Surrogate-model predictions.

ML-r²SCAN run on Ca3Rh2Sb3 [Cmcm, no. 63] finished: bulk modulus = 70 GPa
ML-r²SCAN run on La3Y2Al12 [P4/mmm], (100) surface finished: surface energy = 1.1 J/m²
ML-HSE06+SOC run on In0.5Ga0.5As0.9375Sb0.0625/In0.5625Al0.25Ga0.1875As heterojunction, (001) orientation, at the in-plane lattice constant of InP (remark: this method failed a lab check) finished: electron barrier from the first layer into the second = 0.2 eV
ML-r²SCAN+rVV10 with HSE06 band edges run on Cc copper germanium selenide (010)/P-3m1 neodymium oxysulfide (01-11) heterostructure (remark: 4f levels left out) finished: valence offset (film less substrate) = 1.6 eV
ML-HSE06 run on ZnSnSbP [Cc, no. 9], antisite Sn on the Zn sublattice (Sn_Zn) (remark: further charges may be stable) finished: transition level above valence band (+1/0) = 0.9 eV
ML-r²SCAN+U run on Na4TaSnW2O11 [P-6m2, no. 187] finished: estimated band gap = 0.0 eV
ML-r²SCAN run on Sc2Ge3Si [P63/mmc], (0001) surface finished: surface energy = 0.8 J/m²
ML-r²SCAN+rVV10 run on Pm-3n Nb3Au (111)/R3m zirconium dichloride (0001), lattice match 2 (remark: this method failed a lab check) finished: work of separation = 0.7 J/m²
ML-r²SCAN+rVV10 with HSE06 band edges run on monolayer indium monoselenide on a ruthenium (0001) electrode (remark: this method failed a lab check) finished: electron barrier = 0.5 eV
ML-r²SCAN+rVV10 run on monolayer tin monoxide on a tantalum diselenide electrode finished: unrelaxed work of separation = 0.2 J/m²
ML-r²SCAN run on K2Na2VCr3O12 [I4/mmm, no. 139] finished: shear modulus = 29 GPa
ML-r²SCAN run on (11-20)-oriented KLa2Pb2 surface [R3m, no. 160] finished: work function = 2.9 eV